# Values estimated by a neural network for possibly hypothetical materials (not simulated directly)

Crystal  Symmetry  System  Method  Remark  Result
trigonal As2Ga2MnSe10Tl  P3m1, no. 156  -  ML-r2SCAN  -  formation enthalpy -0.37 eV per atom
ScGe/GaP(001) Schottky contact  -  -  ML-r2SCAN  -  interface energy -0.25 J/m^2
Mo(110) bonded to BaWO4(101)  -  -  ML-r²SCAN+rVV10 with HSE06 band edges  -  electron Schottky barrier 1.59 eV
rhombohedral BSe2Tl  R-3m, no. 166  -  ML-r²SCAN+rVV10  -  lattice contribution to the thermal conductivity at room temperature (directional average, single isotope per element, r2SCAN + BTE) 0.65 W/m·K
Fm-3m CaS(100) on C2/m PaOBr3(001)  -  -  ML-r²SCAN+rVV10 with HSE06 band edges  -  valence-band offset (CaS minus PaOBr3) 1.80 eV
amorphous Si17Se27S56  -  -  ML-r²SCAN+rVV10  a learned potential made the glass  formation energy E_f -0.24 eV per atom
triclinic F2O6P2PuZn  P1, no. 1  -  ML-r²SCAN+U  -  rigidity modulus 32.4 GPa
monoclinic Ge9S22  P2_1/m, no. 11  -  ML-r²SCAN+U  -  rigidity modulus 8.2 GPa
Rh(111) bonded to Ta2C(01−12)  -  -  ML-r²SCAN+rVV10  this method failed a lab check  W_sep 4.76 J/m^2
Fm-3m Al(111) on Fm-3m TiC(100)  -  -  ML-r²SCAN+rVV10  this method failed a lab check  W_sep 2.26 J/m^2
amorphous Si0.83La0.17O0.333N1.055  -  -  ML-r²SCAN with HSE06's shift  a learned potential made the glass; this method failed a lab check  predicted band gap energy by the Tauc method 4.41 eV
crystalline WAlC2/a-Al2O3 interface, interfacial oxygen 4.5 nm⁻²  -  -  ML-r2SCAN  a learned potential made the glass; this method failed a lab check  gate electrode EWF 4.10 eV
(010)-oriented orthorhombic Cu2O3Sr2 surface  Pmmm, no. 47  from the bulk band edges  ML-HSE06  -  ionisation energy 4.29 eV
RbWSbO6  P4122  (111) surface, from the bulk band edges  ML-r2SCAN  -  ionisation energy 6.95 eV
crystalline Nb3MoC4 on amorphous Al2O3  -  -  ML-r2SCAN  a learned potential made the glass; this method failed a lab check  gate electrode EWF 4.10 eV
orthorhombic PbSc2Se4  Pnma, no. 62  -  ML-r²SCAN+rVV10  without LO-TO splitting  highest optical phonon frequency at Γ 292 cm-1
Fm-3m TiN(100) on P-4m2 AlInP2(001) [zincblende (100)]  -  -  ML-r²SCAN+rVV10  this method failed a lab check  W_sep 0.95 J/m^2
orthorhombic AsCuLa2S5  Cmc2_1, no. 36  -  ML-GW (G0W0 from r²SCAN)  -  predicted band gap E_g 1.03 eV
(113)-oriented monoclinic CrSc2Si2 surface  C2/m, no. 12  -  ML-RPBE  -  adsorption energy of atomic hydrogen at the GGA-RPBE level -0.82 eV
amorphous 43.9Al2O3·24.2ZrO2·24.2SiO2·7.6La2O3  -  -  ML-r²SCAN+rVV10  a learned potential made the glass  Young's modulus 118 GPa
rhombohedral Cd2Se6Sr3  R-3c, no. 167  Cd_Sr–Sr_Cd double antisite, charge: 0  ML-r²SCAN+U  -  energy cost of swapping two nearby atoms 1.13 eV
junction between InAs0.1875P0.3125Sb0.5 and In0.75Ga0.25As0.5P0.5, strained to GaAs (001)  -  -  ML-HSE06 + SOC  this method failed a lab check  conduction-band offset (In0.75Ga0.25As0.5P0.5 minus InAs0.1875P0.3125Sb0.5) 0.09 eV
W3O  P42/nbc  (110) surface  ML-r2SCAN  -  γ_surf 2.15 J/m^2
amorphous Cu51Zr20Fe20Si9 oxide  -  -  ML-r2SCAN  a learned potential made the glass  static k value 14.9
monoclinic La2S3  C2/c, no. 15  at 300 K  ML-r2SCAN  -  k_L (no isotope scattering) 2.26 W/m·K
monoclinic CuO4PbSiTl  Pc, no. 7  Cu_Si–Si_Cu double antisite, charge: 0  ML-r²SCAN+U  -  energy cost of swapping two nearby atoms 2.92 eV
KMnTiSe3  P-1  (212) surface, from the bulk band edges  ML-HSE06  -  ionisation energy 4.66 eV
orthorhombic Ag2F4Sr  Cmmm, no. 65  -  ML-r2SCAN  -  formation enthalpy -2.38 eV per atom
(3-1-21)-oriented rhombohedral Al12Au2Ge7 surface  R-3, no. 148  -  ML-r2SCAN  -  WF 4.40 eV
cubic SrF2(110)/cubic La2Zr2O7(110) heterojunction  -  -  ML-r²SCAN+rVV10 with HSE06 band edges  -  valence-band offset (SrF2 minus La2Zr2O7) -2.52 eV
Fm-3m HfO2(110) on P-43m Cu3TaTe4(100)  -  -  ML-r²SCAN+rVV10 with HSE06 band edges  -  valence-band offset (HfO2 minus Cu3TaTe4) -2.12 eV
orthorhombic Lu16O27WZn3  Pmn2_1, no. 31  -  ML-r2SCAN  -  formation enthalpy -3.39 eV per atom